We used a machine-learned model to estimate what the named method would give for every value below; these are not calculations or measurements. Some random noise has been added.

Checked the surrogate r2SCAN segregation energy (dopant energy at the best interface site minus that inside the semiconductor) for the Mn interstitial in the interfacial region of SrSi/Ge (001) (remark: an idealized interface) and got -2.49 eV.
Turning to the Ti interstitial located at the Si (001)/a-SiO₁.₂₂N₀.₅₂ boundary (remark: an idealized interface; a learned potential made the glass), the surrogate r2SCAN interface segregation energy (referenced to the dopant inside the semiconductor, negative if the best interface site attracts it) amounts to about -0.37 eV.
Surrogate r2SCAN predicts the dopant segregation energy for the YRh₅/Si (110) heterointerface hosting one S atom in an interstitial position (remark: an idealized interface) to be about -2.6 eV.
Density functional theory with surrogate r2SCAN puts the interfacial dopant segregation energy for the Rh₂Si/Si (110) interface with C at an interstitial site (remark: an idealized interface) at about -1.69 eV.
The entry for a substitutional As atom in the interfacial region of TiAl₃/Si (001) (remark: an idealized interface) records the surrogate r2SCAN segregation energy (minimum dopant energy over interface sites minus its energy within the semiconductor) as -0.5 eV.
With exchange and correlation described by surrogate r2SCAN, the segregation energy (energy change on moving the dopant from inside the semiconductor to its most stable interface site) for an interstitial C atom at the interface of Si (001) with an overlayer of Pb (fcc) (remark: an idealized interface) is -1.9 eV.
Estimated segregation energy per dopant atom for Zn substituting for Si sitting between the Au film and the SiGe (001) surface (remark: an idealized interface) (surrogate r2SCAN): -0.6 eV.
With the surrogate r2SCAN functional, the segregation energy (minimum dopant energy over interface sites minus its energy within the semiconductor) for the Au₂Ga/Si (001) interface with Te on a host lattice site (remark: an idealized interface) works out to -2.04 eV.
The surrogate r2SCAN value of the bulk-to-interface transfer energy (dopant energy at the best interface site minus that in the semiconductor) for interstitial Na located at the Si (110)/Pt₇Cu (relaxed from COD 9017665) boundary (remark: an idealized interface) is about -2.1 eV.
[surrogate r2SCAN] The best-site segregation energy (interface minus semiconductor interior) for an extra Zn atom between lattice sites at an interface site in the La₅Si₃/Ge (001) stack (remark: an idealized interface) is -2.81 eV.
For a system consisting of Al substituting for Si placed at the PtZn-on-Si (001) interface (remark: an idealized interface), the surrogate r2SCAN segregation energy (negative when the best interface site is more stable than a site inside the semiconductor) is about -1.7 eV.
The entry for the Sc₂Pt/Si (111) interface with Zn on a host lattice site (remark: an idealized interface) records the surrogate r2SCAN segregation energy (final minus initial energy as the dopant leaves the semiconductor interior for the best interface site) as about -1.3 eV.
Note on an interstitial Co atom at the plane of contact between a-Ho₂Si₂O₇ and Si (001) (remark: an idealized interface; a learned potential made the glass): dopant segregation energy (best interface site relative to the semiconductor interior, negative if the interface is preferred) with surrogate r2SCAN is 0.29 eV.
For a single S atom replacing Si at the interface between Pd (fcc) and Si (001) (remark: an idealized interface), the solute segregation energy (energy with the dopant at its preferred interface site less that with it in the semiconductor) at the surrogate r2SCAN level of theory is -2.78 eV.
